Surrogate-model predictions

Within ML-estimated HSE06, P on O's site next to a vacancy of Zr in monoclinic ZrO2 (space group P21/c) (remark: shallow levels aren't counted) is found to have an energy of the +5/+3 transition above the valence band top of 1.54 eV.
Within ML-HSE06, the Lu_Hf-Hf_i pair in monoclinic HfO2 is found to have an association energy for Lu_Hf(-1) + Hf_i(+2) → Lu_Hf–Hf_i(+1) of 0.79 eV.
Within ML-predicted HSE06, B on Al's site next to Si on N's site in wurtzite AlN (remark: shallow levels aren't counted) is found to have a transition level above valence band (0/-1) of 2.75 eV.
Within ML-estimated HSE06, the nearest-neighbour configuration of an interstitial Li atom and the Sc-on-Si substitution in 4H-SiC (space group P63mc) is found to have a binding energy of the neutral pair of 3.66 eV.